Estimates for ideal, clean interfaces

formula  functional  remark  W_sep [J/m²]
Rh(001) on HfSi(210) (FeB structure)  estimated r2SCAN+rVV10  this method has passed no lab check, and failed one on pairs that react  5.3